Estimated by a model fitted to DFT

4H-SiC, F_i-Na_i pair by ML-HSE06 → binding energy for F_i(-1) + Na_i(+1) → F_i–Na_i(0) 0.86 eV
α-Al2O3 [R-3c], Cd at an Al site next to Nb at an Al site by ML-predicted HSE06 → stabilization energy of the pair in Cd_Al(-1) + Nb_Al(-2) → Cd_Al–Nb_Al(-3) -0.46 eV
baddeleyite-type HfO2, complex of a single Li atom replacing Hf and the F_O substitutional defect at nearest-neighbour separation by ML-HSE06 → pair binding energy (F_O(+1) + Li_Hf(-1) → F_O–Li_Hf(0)) 0.94 eV